crystal & space group & system & method & remark & result \\
\hline
TbSbO4 & P-1 & (102) surface & ML-r²SCAN & - & surface energy 1.24 J/m2 \\
Ti3Pt on AlGaN2(0001) & - & - & ML-r2SCAN with HSE06 band edges & this method failed a lab check & electron barrier 0.74 eV \\
amorphous Si48Y33Al19 oxynitride with 32% N & - & - & ML-r2SCAN+rVV10 & a learned potential made the glass & formation energy -2.68 eV/atom \\
Ba₃GeO(010) on top of VRh₃(100) & - & - & ML-r2SCAN+rVV10 & this method failed a lab check & work of separation 2.04 J/m² \\
amorphous Al44Y36Si14Ti6 oxide & - & - & an ML model of a learned potential & - & density 3.78 g/cm³ \\
ThAs2P4Os3 & Cm & temperature: 300 & ML-r²SCAN & - & mean lattice thermal conductivity with one isotope of each element at 300 K by the Boltzmann equation in r2SCAN 12.2 W/(m K) \\
Cd(10-10) contact to monolayer MoSe₂ & - & - & ML-r2SCAN+rVV10 & - & unrelaxed work of separation 0.43 J/m² \\
Gd₆RuI₁₀(14-1) & P-1, no. 2 & from the bulk band edges & ML-r2SCAN+rVV10 & - & ionization potential 3.99 eV \\
Li16Al3In6Ge2Pt & R3m & - & ML-r2SCAN, quasi-harmonic to first order & - & mean linear thermal expansion at 300 K by r2SCAN 25.3 10⁻⁶/K \\
polar orthorhombic ZrO₂(110)/Ca₄P₂O(101) heterojunction & - & - & ML-r2SCAN+rVV10 with HSE06 band edges & - & valence offset (film less substrate) -3.40 eV \\
Ba₂Mg₁₂Zn₇ & Pmm2, no. 25 & - & ML-r²SCAN & - & predicted band gap 0.00 eV \\
F-43m TmNiSb(110) on P-4m2 Si3Ge(112) [diamond structure (110)] & - & - & ML-r2SCAN+rVV10 with HSE06 band edges & 4f levels left out & valence offset (film less substrate) 0.14 eV \\
Au & Fm-3m & dilute Si solute & ML-r²SCAN & - & heat of solution from its element 0.98 eV \\
TiAl3 on Si(001), with segregated Mo & - & - & ML-r2SCAN with HSE06 band edges & this method failed a lab check & electron barrier 0.36 eV \\
La₃Te₄ contact to SiGe(001) & - & - & ML-r²SCAN & - & interface energy 0.71 J/m² \\
C17H17FO2 & P-1 & - & ML-HSE06 & - & predicted band gap 4.01 eV \\